AuBS (Pca2_1) by ML-r2SCAN+rVV10 (remark: without LO-TO splitting) -> highest optical phonon frequency at Γ 799 cm^-1
Fe7Zn6Ge2 (Fd-3m) by ML-r2SCAN (remark: without LO-TO splitting) -> highest optical phonon frequency at Γ 298 cm^-1